Surrogate-model predictions for known or invented materials (not simulated directly)

Calculations on the PbHfO₃/BaTiO₃ heterojunction grown on SrSn₀.₅Ti₀.₅O₃(001) with an ML model of a dielectric-dependent hybrid + SOC (remark: this method failed a lab check) yield an E_v(first layer) - E_v(second layer) of 0.58 eV.
With ML-r2SCAN+rVV10, we obtain for the SiGe(110) [F-43m]/SrHCl(001) [P4/nmm] interface (remark: this method failed a lab check) an ideal work of separation of 0.22 J m⁻².
With ML-r2SCAN, we obtain for YAlIn₂W₂O₁₂ (#112) an isotopically pure average lattice thermal conductivity at 300 K (r2SCAN, BTE) of 4.6 W m⁻¹ K⁻¹.
Calculations on Mg₇Se₂ (#10) with ML-PBEsol yield an incompressibility of 37.1 GPa.